Estimated by a model fitted to DFT

[ML-estimated r2SCAN] SiGe (F-43m), chromium migration by the interstitial mechanism, ordered zinc-blende, charge -1: migration energy = 0.76 eV
[ML-estimated HSE06] zinc-blende GaAs, Ca on Ga's site next to a vacancy of Ga: binding energy (positive if they attract) (Fermi level at the valence band's top) = 1.02 eV
[ML-predicted HSE06] zinc-blende SiC, O_C-Sn_Si complex (remark: shallow levels aren't counted): +1/0 level, VBM-referenced = 1.85 eV
[surrogate HSE06] bixbyite In2O3 (Ia-3), vacant In site and the C-on-O substitution on neighbouring sites: binding energy (positive if they attract) (Fermi level at the host's own trapped hole's level) = 3.1 eV